Neural-network predictions for possibly hypothetical materials (not simulated directly).

Ba2CaGa3Sn4 (P-4m2) by ML-r2SCAN meta-GGA => visible light transmission (VLT) through a 10 nm film 21.7 %
Ta8C3OS4 (R-3m, #166) by ML-r2SCAN meta-GGA => visible light transmission (VLT) through a 10 nm film 27.1 %
Cr2Ti6Fe (Cmmm, #65) by ML-r2SCAN meta-GGA => visible light transmission (VLT) through a 10 nm film 18.1 %
Ru4ZnGe (P4/mcc, #124) by ML-r2SCAN meta-GGA => visible light transmission (VLT) through a 10 nm film 13.2 %
Pd2PtAg2Au2 (C2/m, #12) by ML-r2SCAN meta-GGA => visible light transmission (VLT) through a 10 nm film 25.9 %
Ca2Sc4Al3Fe6Co2Pt (P-6m2, #187) by ML-r2SCAN meta-GGA => visible light transmission (VLT) through a 10 nm film 26.3 %
TbY3W20 (C2/c) by ML-r2SCAN meta-GGA => visible light transmission (VLT) through a 10 nm film 17.7 %
Pd5Zn (Cm, #8) by ML-r2SCAN meta-GGA => visible light transmission (VLT) through a 10 nm film 24.1 %
ZrPtGa (Imma, #74) by ML-r2SCAN meta-GGA => visible light transmission (VLT) through a 10 nm film 25.3 %
SrCe3In4 (P4/mmm, #123) by ML-r2SCAN meta-GGA => visible light transmission (VLT) through a 10 nm film 23.5 %
ZnCo10Mo4Pt (Amm2, #38) by ML-r2SCAN meta-GGA => visible light transmission (VLT) through a 10 nm film 10.3 %
AlRhPd2 (P-1) by ML-r2SCAN meta-GGA => visible light transmission (VLT) through a 10 nm film 20.8 %